Predictions of a model fitted to DFT (not calculations):

With ML-DFT-r2SCAN, we obtain for Al0.56Si0.44O0.878N0.561 glass (remark: a learned potential made the glass) a predicted electronic band gap taking tail states into account of 3.3 eV.
With ML-r²SCAN+D3, we obtain for Sb16Ge9Se75 glass (remark: a learned potential made the glass) a predicted Eg excluding tail states of 1.3 eV.
Calculations on amorphous Ge19Se38Te43 with ML-r²SCAN+D3 (remark: a learned potential made the glass) yield a predicted Eg excluding tail states of 1.2 eV.
Calculations on Si11Sb14Se48S27 glass with ML-r²SCAN+D3 (remark: a learned potential made the glass) yield a predicted Eg excluding tail states of 1.6 eV.
Calculations on Sr0.69Si0.31O0.797N0.342 glass with ML-DFT-r2SCAN (remark: a learned potential made the glass) yield a predicted electronic band gap taking tail states into account of 2.2 eV.
With ML-DFT-HSE06, we obtain for Ge24Si15Sb17Se36Te8 glass (remark: a learned potential made the glass) a predicted Eg excluding tail states of 1.7 eV.
With ML-DFT-r2SCAN, we obtain for amorphous Si78Ta14La8 oxide (remark: a learned potential made the glass) a predicted electronic band gap taking tail states into account of 4.2 eV.
With ML-DFT-HSE06, we obtain for 32.3La2O3–19.4Sc2O3–38.7SiO2–9.7Al2O3 glass (mol%) (remark: a learned potential made the glass) a predicted electronic band gap taking tail states into account of 5.5 eV.
With ML-DFT-HSE06, we obtain for amorphous Sb21Ga5Si47S27 (remark: a learned potential made the glass) a predicted Eg excluding tail states of 1.8 eV.
Calculations on Si0.51Ti0.37Sc0.12O1.34N0.4 glass with ML-DFT-r2SCAN (remark: a learned potential made the glass) yield a predicted electronic band gap taking tail states into account of 2.2 eV.
With ML-DFT-HSE06, we obtain for Sb24Ca22Si6Se48 glass (remark: a learned potential made the glass) a predicted Eg excluding tail states of 2.3 eV.
With ML-r²SCAN+D3, we obtain for Si13Te87 glass (remark: a learned potential made the glass) a predicted Eg excluding tail states of 1.0 eV.